| formula | space group | case | functional | E_m [eV] |
|---|---|---|---|---|
| Nb14Co7B6 | P4/mbm, No. 127 | vacancy-mediated Nb self-diffusion, path: the easiest | ML-r2SCAN on a learned potential's paths | 1.81 |